Within ML-DFT-r2SCAN, a largely disordered ZrW gate electrode on a-Al2O3, with 4.5 O/nm² at the interface (remark: a learned potential made the glass) is found to have a work of separation with slabs frozen at the interface geometry of 3.08 J m-2. InGaO3 (R3c) was studied in ML-r2SCAN0, where its static dielectric constant κ equals 12.9. amorphous Ta2O5-La2O3-TiO2 (36.1 mol% TiO2 and 22.1 mol% La2O3, balance Ta2O5) was studied in an ML model of a learned potential, where its mass density equals 6.09 g cm⁻³. Within ML-DFT-r2SCAN, LaGaO3 (R3c) is found to have a static dielectric constant κ of 31.7.